1. monoclinic ScYGe<sub>2</sub>B<sub>2</sub>O<sub>10</sub> (P2/m): ML-r2SCAN + spin-orbit coupling spin splitting of the valence band 0.00 meV
2. trigonal Ac<sub>2</sub>TeS<sub>2</sub> (P-3m1): ML-r2SCAN + spin-orbit coupling spin splitting of the valence band 0.00 meV
3. trigonal HgIP (P3): ML-r2SCAN + spin-orbit coupling spin splitting of the valence band 25.34 meV
4. orthorhombic MgO<sub>4</sub>S (Ima2): ML-r2SCAN + spin-orbit coupling spin splitting of the valence band 0.02 meV
5. monoclinic rubidium gallium bromide RbGa<sub>3</sub>Br<sub>8</sub> (C2/m): ML-r2SCAN + spin-orbit coupling spin splitting of the valence band 0.00 meV
6. orthorhombic lead indium telluride PbIn<sub>2</sub>Te<sub>4</sub> (Cccm): ML-r2SCAN + spin-orbit coupling spin splitting of the valence band 0.00 meV
7. As4S4 (C2/c): ML-r2SCAN + spin-orbit coupling spin splitting of the valence band 0.00 meV
8. monoclinic Na<sub>2</sub>S<sub>2</sub>O<sub>7</sub> (C2/m): ML-r2SCAN + spin-orbit coupling spin splitting of the valence band 0.00 meV
9. tetragonal AlKSiS<sub>4</sub> (I-4): ML-r2SCAN + spin-orbit coupling spin splitting of the valence band 1.93 meV
10. monoclinic C<sub>7</sub>H<sub>14</sub>InNO<sub>2</sub>Zn<sub>2</sub> (P2<sub>1</sub>): ML-r2SCAN + spin-orbit coupling spin splitting of the valence band 1.21 meV
11. monoclinic Sr<sub>5</sub>SeS<sub>4</sub> (C2/m): ML-r2SCAN + spin-orbit coupling spin splitting of the valence band 0.00 meV
12. orthorhombic Ca<sub>4</sub>Te<sub>3</sub>S (Pmm2): ML-r2SCAN + spin-orbit coupling spin splitting of the valence band 0.00 meV